In0.4375Al0.5625As0.625Sb0.375/MgSTe (Te content 62.5%) interface, coherently strained to (001)-oriented CdTe by ML-HSE06 + SOC (remark: this method failed a lab check) -> barrier height for holes going from In0.4375Al0.5625As0.625Sb0.375 to MgS0.375Te0.625 1.08 eV
GaAsSb (Sb content 93.75%)/In0.9375Al0.0625As0.8125Sb0.1875 interface, coherently strained to (001)-oriented InAs by ML-HSE06 + SOC (remark: this method failed a lab check) -> barrier height for holes going from GaAs0.0625Sb0.9375 to In0.9375Al0.0625As0.8125Sb0.1875 0.38 eV
Cd0.9375Mg0.0625S/In0.5625Al0.4375As on Ge(110) by ML-HSE06 + SOC (remark: this method failed a lab check) -> barrier height for holes going from Cd0.9375Mg0.0625S to In0.5625Al0.4375As -1.41 eV
GaAs0.4375Sb0.5625/ZnTe on CdTe(110) by ML-HSE06 + SOC (remark: this method failed a lab check) -> barrier height for holes going from GaAs0.4375Sb0.5625 to ZnTe 0.61 eV
InAs/Hg0.375Cd0.625Se on CdTe(110) by ML-HSE06 + SOC (remark: this method failed a lab check) -> barrier height for holes going from InAs to Hg0.375Cd0.625Se 0.47 eV
In0.1875Ga0.8125As0.5625P0.4375/GaAs interface, coherently strained to (001)-oriented In0.0625Al0.9375As by ML-HSE06 + SOC (remark: this method failed a lab check) -> barrier height for holes going from In0.1875Ga0.8125As0.5625P0.4375 to GaAs -0.16 eV
Si0.0625Ge0.9375/Zn0.875Mg0.125Se on Si(001) by ML-HSE06 + SOC (remark: this method failed a lab check) -> barrier height for holes going from Si0.0625Ge0.9375 to Zn0.875Mg0.125Se 1.59 eV
Al0.9375Ga0.0625Sb0.3125P0.6875/In0.9375Ga0.0625P on Si(001) by ML-HSE06 + SOC (remark: this method failed a lab check) -> barrier height for holes going from Al0.9375Ga0.0625Sb0.3125P0.6875 to In0.9375Ga0.0625P 0.09 eV
GaSb/In0.4375Al0.4375Ga0.125As on InP(001) by ML-HSE06 + SOC (remark: this method failed a lab check) -> barrier height for holes going from GaSb to In0.4375Al0.4375Ga0.125As 1.09 eV
ZnCdSe (Zn content 56.25%)/ZnSeTe (Te content 25%) interface, coherently strained to (110)-oriented GaAs by ML-HSE06 + SOC (remark: this method failed a lab check) -> barrier height for holes going from Zn0.5625Cd0.4375Se to ZnSe0.75Te0.25 -0.31 eV
SiGe (Ge content 53.125%)/SiGe (Ge content 56.25%) interface, coherently strained to (001)-oriented Si0.71875Ge0.28125 by ML-HSE06 + SOC (remark: this method failed a lab check) -> barrier height for holes going from Si0.46875Ge0.53125 to Si0.4375Ge0.5625 -0.03 eV
In0.125Al0.3125Ga0.5625Sb/Al0.6875Ga0.3125As0.4375Sb0.5625 interface, coherently strained to (001)-oriented GaSb by ML-HSE06 + SOC (remark: this method failed a lab check) -> barrier height for holes going from In0.125Al0.3125Ga0.5625Sb to Al0.6875Ga0.3125As0.4375Sb0.5625 0.34 eV
In0.5Al0.5As0.3125P0.6875/Al0.875Ga0.125P0.625Sb0.375 interface, coherently strained to (110)-oriented In0.5Ga0.5P by ML-HSE06 + SOC (remark: this method failed a lab check) -> barrier height for holes going from In0.5Al0.5As0.3125P0.6875 to Al0.875Ga0.125P0.625Sb0.375 -0.45 eV
In0.3125Ga0.6875As0.375Sb0.625/Al0.6875Ga0.3125As0.25Sb0.75 interface, coherently strained to (001)-oriented Al0.625Ga0.375Sb by ML-HSE06 + SOC (remark: this method failed a lab check) -> barrier height for holes going from In0.3125Ga0.6875As0.375Sb0.625 to Al0.6875Ga0.3125As0.25Sb0.75 0.23 eV
InAs/In0.6875Al0.3125As0.5P0.5 interface, coherently strained to (001)-oriented Hg0.25Mg0.75Se by ML-HSE06 + SOC (remark: this method failed a lab check) -> barrier height for holes going from InAs to In0.6875Al0.3125As0.5P0.5 0.40 eV
InGaAs (In content 68.75%)/AlAsSb (Sb content 68.75%) interface, coherently strained to (001)-oriented AlAs0.125Sb0.875 by ML-HSE06 + SOC (remark: this method failed a lab check) -> barrier height for holes going from In0.6875Ga0.3125As to AlAs0.3125Sb0.6875 0.03 eV
SiGe (Ge content 75%)/SiGe (Ge content 25%) interface, coherently strained to (001)-oriented Si0.8125Ge0.1875 by ML-HSE06 + SOC (remark: this method failed a lab check) -> barrier height for holes going from Si0.25Ge0.75 to Si0.75Ge0.25 0.53 eV
AlGaN (Al content 18.75%)/MgZnO (Mg content 6.25%) interface, coherently strained to (0001)-oriented AlN by ML-HSE06 + SOC (remark: this method failed a lab check) -> barrier height for holes going from Al0.1875Ga0.8125N to Mg0.0625Zn0.9375O -0.23 eV
In0.3125Al0.6875As0.9375P0.0625/Al0.3125Ga0.6875As0.25Sb0.75 interface, coherently strained to (001)-oriented GaAs by ML-HSE06 + SOC (remark: this method failed a lab check) -> barrier height for holes going from In0.3125Al0.6875As0.9375P0.0625 to Al0.3125Ga0.6875As0.25Sb0.75 -1.09 eV
InAs/In0.1875Ga0.8125Sb on InAs0.875Sb0.125(001) by ML-HSE06 + SOC (remark: this method failed a lab check) -> barrier height for holes going from InAs to In0.1875Ga0.8125Sb -0.60 eV
AlSb/In0.8125Al0.1875As0.6875Sb0.3125 interface, coherently strained to (110)-oriented GaSb by ML-HSE06 + SOC (remark: this method failed a lab check) -> barrier height for holes going from AlSb to In0.8125Al0.1875As0.6875Sb0.3125 0.02 eV
Zn0.25Cd0.75S0.5Se0.5/In0.125Al0.3125Ga0.5625As0.8125P0.1875 interface, coherently strained to (001)-oriented GaAs by ML-HSE06 + SOC (remark: this method failed a lab check) -> barrier height for holes going from Zn0.25Cd0.75S0.5Se0.5 to In0.125Al0.3125Ga0.5625As0.8125P0.1875 -0.80 eV
Al0.125Ga0.875As0.5Sb0.5/In0.9375Al0.0625As on InP(001) by ML-HSE06 + SOC (remark: this method failed a lab check) -> barrier height for holes going from Al0.125Ga0.875As0.5Sb0.5 to In0.9375Al0.0625As 0.23 eV
SiGe (Ge content 75%)/GeSn (Sn content 3.125%) interface, coherently strained to (110)-oriented ZnS0.1875Se0.8125 by ML-HSE06 + SOC (remark: this method failed a lab check) -> barrier height for holes going from Si0.25Ge0.75 to Ge0.96875Sn0.03125 -0.33 eV
In0.25Ga0.75As0.5625P0.4375/InGaAs (In content 50%) interface, coherently strained to (110)-oriented GaAs by ML-HSE06 + SOC (remark: this method failed a lab check) -> barrier height for holes going from In0.25Ga0.75As0.5625P0.4375 to In0.5Ga0.5As -0.38 eV
AlAs/GaAs0.4375P0.5625 on GaAs(001) by ML-HSE06 + SOC (remark: this method failed a lab check) -> barrier height for holes going from AlAs to GaAs0.4375P0.5625 -0.43 eV
ZnSeTe (Te content 68.75%)/HgCdS (Hg content 56.25%) interface, coherently strained to (001)-oriented CdS0.125Se0.875 by ML-HSE06 + SOC (remark: this method failed a lab check) -> barrier height for holes going from ZnSe0.3125Te0.6875 to Hg0.5625Cd0.4375S 0.64 eV
In0.1875Ga0.8125As/AlAs0.5625P0.4375 on Ge(110) by ML-HSE06 + SOC (remark: this method failed a lab check) -> barrier height for holes going from In0.1875Ga0.8125As to AlAs0.5625P0.4375 0.84 eV
InGaAs (In content 62.5%)/In0.875Ga0.125As0.375P0.625 interface, coherently strained to (001)-oriented Al0.5Ga0.5Sb by ML-HSE06 + SOC (remark: this method failed a lab check) -> barrier height for holes going from In0.625Ga0.375As to In0.875Ga0.125As0.375P0.625 0.20 eV
GaAsSb (Sb content 75%)/GaAsSb (Sb content 87.5%) interface, coherently strained to (001)-oriented GaAs0.75Sb0.25 by ML-HSE06 + SOC (remark: this method failed a lab check) -> barrier height for holes going from GaAs0.25Sb0.75 to GaAs0.125Sb0.875 -0.11 eV
ZnCdSe (Zn content 31.25%)/AlSb interface, coherently strained to (001)-oriented In0.5Al0.5As by ML-HSE06 + SOC (remark: this method failed a lab check) -> barrier height for holes going from Zn0.3125Cd0.6875Se to AlSb -1.37 eV
GaAsP (P content 87.5%)/InSb interface, coherently strained to (001)-oriented GaAs by ML-HSE06 + SOC (remark: this method failed a lab check) -> barrier height for holes going from GaAs0.125P0.875 to InSb -1.56 eV